| Compound | Space group | System | Theory | Remark | E(0/−) - E_VBM [eV] |
|---|---|---|---|---|---|
| Cu₃NbTe₄ | P4̄3m, no. 215 | substitutional Sb on the Te site (Sb_Te) | ML-r2SCAN+rVV10 with HSE06 band edges | further charges may be stable | 0.2 |
| silicon pyrophosphate | P6₃/m, no. 176 | substitutional Al on the Si site (Al_Si) | ML-HSE06 hybrid DFT | further charges may be stable | 0.9 |
| Ca2ZrO4 | Pbam | Co on Zr's site | ML-r2SCAN with HSE06 band edges | further charges may be stable | 1.8 |
| niobium trisulfide | P1̄, no. 2 | substitutional Br on the S site (Br_S) | ML-r2SCAN+rVV10 with HSE06 band edges | further charges may be stable | 0.7 |
| Zn₅(BO₃)₃F | Pnma, no. 62 | substitutional C on the O site (C_O) | ML-r2SCAN with HSE06 band edges | further charges may be stable | 2.7 |
| arsenic trisulfide | P2₁/c, no. 14 | substitutional C on the As site (C_As) | ML-HSE06 hybrid DFT | further charges may be stable | 1.1 |
| Mg₂SnSe₄ | I4̄, no. 82 | substitutional La on the Mg site (La_Mg) | ML-r2SCAN+rVV10 with HSE06 band edges | further charges may be stable | 2.2 |
| gallium(III) selenide | P6₁, no. 169 | Ga self-interstitial (Gaᵢ) | ML-HSE06 hybrid DFT | further charges may be stable | 1.9 |
| AgHfO(AsO4) | C2/c | Al on Hf's site | ML-DD-RSH-CAM | further charges may be stable | 2.0 |
| InGa₂Te₃ | C2/m, no. 12 | Te-site vacancy (V_Te) | ML-DD-RSH-CAM | further charges may be stable | 1.3 |
| HfTiO4 | P-1 | V on Hf's site | ML-r2SCAN with HSE06 band edges | further charges may be stable | 2.8 |
| Cu₂B₂OS₃ | C2, no. 5 | Cu-site vacancy (V_Cu) | ML-r2SCAN with HSE06 band edges | further charges may be stable | 0.2 |
| silicon carbide | P6₃mc, no. 186 | substitutional In on the Si site (In_Si) | ML-HSE06 hybrid DFT | further charges may be stable | 0.4 |
| Ga₂GeSe | I4̄2d, no. 122 | substitutional Ni on the Ge site (Ni_Ge) | ML-DD-RSH-CAM | further charges may be stable | 0.4 |
| Sr₃Al₂As₄ | C2/c, no. 15 | substitutional Mg on the Al site (Mg_Al) | ML-HSE06 hybrid DFT | further charges may be stable | 0.0 |
| ScAl₃C₃ | P6₃/mmc, no. 194 | substitutional B on the C site (B_C) | ML-HSE06 hybrid DFT | further charges may be stable | 0.0 |